Machine-learning estimates, not calculations

crystal, method, work of interfacial separation [J m⁻²]
cubic CsBr (110)/cubic C (100) stack, ML-r2SCAN+rVV10, 0.62
AlB2-type ThNi2 (10-11)/hexagonal Re (0001) stack, ML-r2SCAN+rVV10, 4.06